{"formula": "La2TaAgIO10", "sg": "P21", "xc": "ML-r²SCAN", "valence-band hole effective mass [mₑ]": 9}